| Formula | Space group | Functional | ħω of the lowest plasmon [eV] |
|---|---|---|---|
| Co1 Ga4 N5 | No. 156 | ML-r2SCAN | 7.3 |
| In1 Sc1 Zn6 | No. 123 | ML-r2SCAN | 12.7 |
| La1 Pd2 | No. 25 | ML-r2SCAN | 9.4 |
| Zr2Ti3TeO | P2/m | ML-r2SCAN | 17.5 |
| La1 Ru3 Si2 | No. 191 | ML-r2SCAN | 17.0 |
| Ba4 In1 Mg1 Nb4 Sc3 | No. 82 | ML-r2SCAN | 9.9 |
| Pt2 Sn1 Ti1 | No. 63 | ML-r2SCAN | 13.3 |
| Ag1 Ir1 La3 | No. 2 | ML-r2SCAN | 10.9 |
| La2GaSn2 | Pbcn | ML-r2SCAN | 12.8 |
| Ca8 Cu4 N3 Ni2 Ti4 | No. 160 | ML-r2SCAN | 11.3 |
| Y4CuAg2Al | R-3m | ML-r2SCAN | 11.9 |
| Ge2 Pd6 Pt1 Rh4 Sn4 | No. 14 | ML-r2SCAN | 16.1 |
| HfV2Co | Pmma | ML-r2SCAN | 16.5 |
| Cd1 Ir3 La2 P4 | No. 99 | ML-r2SCAN | 16.8 |
| As4 Ca2 Pt3 Rh1 | No. 115 | ML-r2SCAN | 16.4 |
| Hf3ScTi4Zn8Ir16 | Pm-3 | ML-r2SCAN | 15.9 |